formula	functional	remark	per-atom formation energy [eV atom⁻¹]
amorphous antimony-tellurium-selenium (76 at.% Sb, 5 at.% Te and 19 at.% Se)	ML-r2SCAN+rVV10	a learned potential made the glass	0.03
amorphous Si₁₈.₅Y₁₂.₃La₆.₂Zr₁.₅O₄₉.₂N₁₂.₃	ML-r2SCAN+rVV10	a learned potential made the glass	-3.04
amorphous Si₁₇.₇La₁₀.₂P₆.₁O₆₆	ML-r2SCAN+rVV10	a learned potential made the glass	-3.14
amorphous aluminum-arsenic-tellurium (7 at.% Al, 12 at.% As and 81 at.% Te)	ML-r2SCAN+rVV10	a learned potential made the glass	0.04